Estimates, from a fitted model

Columns: ML-estimated static dielectric constant ε(0); ML-estimated microhardness [gigapascals]; ML-estimated band gap [electronvolts]
DySb2IO4: 22 3.16 2.0
HoI3O9: 12 3.11 4.2
KCa2Al2ZnH13: 10 4.13 3.9
Zn0.94Cu0.06O: 9 5.1 3.1
Tb2PCoO6: 13 9.9 3.0
Na3H24RuCl6O12: 5.2 1.06 2.9
RbNdAs2O7: 10 4.23 4.7
PbZr0.09Ti0.91O3: 120 4.98 3.7
Sr2SmNbO6: 30 7.0 3.9
K0.1Na1.9CO3: 8 1.67 6.1
EuZn2N2: 20 7.5 1.5
Cu2Mg3Ta4O15: 16 10.5 2.7
H7SiSeN3O4: 4.7 1.10 4.3
orthorhombic CeSnTaS6 (Pnma, no. 62): 24 2.44 1.2
Mg3NiO4: 10 8.2 4.4
Sr2GdNbO6: 32 6.7 4.0
SiRuAs3O11: 6.5 8.0 2.6
KGaTe2O6: 11 3.75 4.1
Cs2MoS9P2: 7.9 1.24 2.1
K2RbYbAs2O8: 9 3.73 3.6
PbSiTeO6: 20 6.3 4.0
B0.9N0.1: 10 35.7 2.1
Lu2DyEuO6: 19 10.1 3.7
KNdNb2O7: 52 5.9 3.6
RbI2Br: 7.0 0.363 2.0
NiN1.5P0.5O6: 5.0 2.24 3.6
NbFe4Bi3C2O17: 31 4.55 2.4
Ag0.8Na0.2NO3: 7.5 0.61 3.3
BeAlSiS4(SH): 7.1 4.00 4.3
Cr10CaO15: 14 20.3 2.9
Sr6Mg3Ge10Se2S23: 11 3.03 2.8
Sr3Ca2As4O15: 11 4.30 4.9